Estimates, from a fitted model

For each compound: ML-estimated average atomic volume [Å³]; ML-estimated highest Raman-active frequency [cm⁻¹]; ML-estimated Debye temperature [K]; ML-estimated formation enthalpy per atom [eV per atom]; ML-estimated hardness [HV]
TbBeAl: 18.68 448 390 -0.35 608
SrTbClO₂: 18.54 557 330 -3.4 380
Ag₂In₂SiS₆: 22.4 534 220 -0.63 230
Cs₂LiAlF₆: 16.54 607 260 -3.5 210
Dy₀.₃Tb₀.₇RhIn₅ [P4/mmm, no. 123]: 22.5 204 240 -0.51 210
NdGePO₅ [P2₁/c, no. 14]: 13.00 1012 440 -2.8 725
SmNiMg: 21.5 252 240 -0.27 360
Fe4B5H16PdN2: 8.22 2487 430 -0.19 320
CoMnBiO₄: 12.83 692 320 -1.6 502
SrH₂C₆N₂O₆ [C2/c, no. 15]: 11.65 2929 330 -0.9 310
V9Ni: 13.53 307 420 -0.09 571
H₅WC₇Br₂O₂: 14.04 3378 200 -0.22 220
Fe₂PBrO₄: 14.23 1077 370 -1.9 440
Gd0.08Ho0.92CoB5O10 [P21/c]: 8.90 1358 720 -2.8 1400
MnCrF6: 12.20 613 380 -2.9 511
AgSb₃S₆: 23.8 347 190 -0.24 100
TePb₂O₆: 14.48 709 280 -1.2 440
Ti₀.₁₁Sn₀.₈₉PbO₃: 13.83 747 340 -1.7 470
Li₃CoN₆O₁₂: 11.00 1567 330 -0.76 150
CaHgSe2O6: 15.48 841 240 -1.4 240
SmTlSe3: 27.7 214 170 -1.2 150
La₀.₂₅Nd₀.₇₅AlO₃ [R-3c, no. 167]: 10.86 777 580 -3.7 1300
TiBiRu: 19.94 248 240 -0.30 400
KTe₃InO₈: 16.75 768 240 -1.4 310